According to ML-r2SCAN, a CsHf$_3$Bi$_5$(11$\bar{2}$2) slab (P6/mmm) has a work function of 3.69 eV.

According to ML-PBEsol, a ScZrCuZn(211) slab (F$\bar{4}$3m) has a work function of 3.61 eV.